Estimated by a model fitted to DFT

* 4H-silicon carbide in P6₃mc, No. 186, Ga–As complex (Ga_Si–As_C): surrogate HSE06 binding energy (positive if they attract) (As_C(+1) + Ga_Si(-1) → As_C–Ga_Si(0)) 0.56 eV
* rutile tin dioxide, N–Ca complex (N_O–Ca_Sn): ML-HSE06 binding energy (positive if they attract) (Ca_Sn(-1) + N_O(+2) → Ca_Sn–N_O(+1)) 3.29 eV
* aluminum nitride, Mn–vacancy complex (Mnᵢ–v_N): ML-HSE06 binding energy (positive if they attract) (v_N(-1) + Mn_i(0) → v_N–Mn_i(-1)) 2.48 eV
* cubic calcium fluoride in Fm3̄m, No. 225, In–C complex (In_Ca–C_F): surrogate HSE06 binding energy (positive if they attract) (Fermi level at mid-gap) 1.52 eV